Formula	Symmetry	Theory	Remark	Result
a-SiO2/CsO_x/a-HfO2 (3.6×10¹⁴ Cs atoms/cm² in the interlayer)	-	ML-DFT (r2SCAN)	a learned potential made the glass; this method failed a lab check; the HfO2 is largely crystalline	threshold voltage shift ΔV_th -2.185 V
PtPb2Bi2	P4bm	ML-r²SCAN+rVV10	-	predicted energy band gap 0.00 eV
Ir (111) deposited on Ta2C (01−12) (anti-CdI2 type)	-	ML-r²SCAN+rVV10	this method failed a lab check	work of separation (WoS) 4.75 J/m2
Cmcm LaRh(010) on C2/c YNbO4(010)	-	ML-r²SCAN+rVV10	this method failed a lab check	work of interfacial separation 0.93 J/m2
amorphous In31Ge49Te7S13 (at.%)	-	ML-r²SCAN+rVV10	a learned potential made the glass	ρ 5.58 g/cc
amorphous Lu0.8Si0.2O0.97N0.42 on 4H-SiC	-	ML-r²SCAN with hybrid band edges	a learned potential made the glass; this method failed a lab check	ΔE_c (Lu0.8Si0.2O0.97N0.42 minus 4H-SiC) 0.32 eV
trigonal Si9O17Te	P-3m1, no. 164	ML-DFT (r2SCAN)	-	E_f -2.84 eV/atom
orthorhombic V6N4As	Cmcm, no. 63	ML-DFT (r2SCAN)	-	E_f -1.07 eV/atom